Output of a DFT surrogate

We ran ML-DFT (r2SCAN) on monoclinic K2NaCo(CN)6 in P21/c, monoclinic and found that its electron DOS effective mass is 22.2 m_e.
We ran ML-DFT (r2SCAN) on monoclinic Na2IrF7 in C2/c, monoclinic and found that its electron DOS effective mass is 24.9 m_e.
When CsRbSiSe3 in C2/m is calculated with ML-r²SCAN+rVV10, the electron DOS effective mass is 1.38 m_e.
We ran ML-r²SCAN+rVV10 on triclinic Tl16H18Rb2N4O12V2 in P-1, triclinic and found that its electron DOS effective mass is 1.04 m_e.
We ran ML-r²SCAN+U on monoclinic FeAs4PdPb3O16 in P21, monoclinic and found that its electron DOS effective mass is 9.8 m_e.
We ran ML-r²SCAN+U on LiScGe2O6 in C2/c and found that its electron DOS effective mass is 0.50 m_e.
We ran ML-DFT (r2SCAN) on rhombohedral Ac4Ti3O12 in R-3, rhombohedral and found that its electron DOS effective mass is 6.6 m_e.
When monoclinic K8Mg3Mn2CoCl20 in P21/c, monoclinic is calculated with ML-r²SCAN+U+rVV10, the electron DOS effective mass is 19.1 m_e.
When monoclinic C9H8O4Se in C2/m, monoclinic is calculated with ML-r²SCAN+rVV10, the electron DOS effective mass is 5.1 m_e.
We ran ML-r²SCAN+U on orthorhombic Rb3CoO3 in Cmcm, orthorhombic and found that its electron DOS effective mass is 13.1 m_e.
When rhombohedral Bi3FeSn4O14 in R-3m, rhombohedral is calculated with ML-r²SCAN+U, the electron DOS effective mass is 8.8 m_e.
When trigonal MgVSbO6 in P-31c, trigonal is calculated with ML-DFT (r2SCAN), the electron DOS effective mass is 2.31 m_e.
When tetragonal Hf2O3Se in P4/nmm, tetragonal is calculated with ML-DFT (r2SCAN), the electron DOS effective mass is 1.10 m_e.
When triclinic Na12Mg16As18Se19S3 in P1, triclinic is calculated with ML-DFT (r2SCAN), the electron DOS effective mass is 0.96 m_e.
When tetragonal Na2HgSnSe4 in I-42m, tetragonal is calculated with ML-r²SCAN+rVV10, the electron DOS effective mass is 0.214 m_e.
We ran ML-DFT (r2SCAN) on orthorhombic SrLaTcN4 in Pbcm, orthorhombic and found that its electron DOS effective mass is 1.98 m_e.
We ran ML-r²SCAN+rVV10 on Rb6K3AlP4 in P63/mmc and found that its electron DOS effective mass is 0.261 m_e.
We ran ML-DFT (r2SCAN) on tetragonal YAuOSe in P4/nmm, tetragonal and found that its electron DOS effective mass is 0.228 m_e.
When C14H28CoN2O16As4 in P-1 is calculated with ML-r²SCAN+rVV10, the electron DOS effective mass is 8.0 m_e.
When triclinic YSc2CrSn2TeO13 in P-1, triclinic is calculated with ML-DFT (r2SCAN), the electron DOS effective mass is 1.29 m_e.
When triclinic K2Sc2Al2P4O16(OH)2 in P-1, triclinic is calculated with ML-DFT (r2SCAN), the electron DOS effective mass is 17.9 m_e.
We ran ML-r²SCAN+rVV10 on trigonal Gd2H2Br3Cl in P3m1, trigonal and found that its electron DOS effective mass is 31 m_e.
We ran ML-r²SCAN+rVV10 on orthorhombic TiHgH6I3N3 in Cmc21, orthorhombic and found that its electron DOS effective mass is 9.2 m_e.
We ran ML-DFT (r2SCAN) on monoclinic BaY2HfP2O11 in C2/c, monoclinic and found that its electron DOS effective mass is 3.4 m_e.
When orthorhombic FeInO2F2 in Pmm2, orthorhombic is calculated with ML-r²SCAN+U+rVV10, the electron DOS effective mass is 11.2 m_e.
When Gd2PoO4Se in P4/mmm is calculated with ML-DFT (r2SCAN), the electron DOS effective mass is 0.49 m_e.
When orthorhombic SrSnSeTe in Pmm2, orthorhombic is calculated with ML-r²SCAN+rVV10, the electron DOS effective mass is 0.45 m_e.
We ran ML-r²SCAN+rVV10 on triclinic C9H9ClAtN5 in P-1, triclinic and found that its electron DOS effective mass is 6.7 m_e.
When monoclinic Fe5CdF12 in C2/m, monoclinic is calculated with ML-r²SCAN+U, the electron DOS effective mass is 0.56 m_e.
We ran ML-r²SCAN+rVV10 on orthorhombic Ag2NpCl5F in Cmc21, orthorhombic and found that its electron DOS effective mass is 16.8 m_e.
When triclinic La6CaOsBr12 in P-1, triclinic is calculated with ML-r²SCAN+rVV10, the electron DOS effective mass is 7.3 m_e.
We ran ML-DFT (r2SCAN) on trigonal Rb3USiBiO9 in P3m1, trigonal and found that its electron DOS effective mass is 4.6 m_e.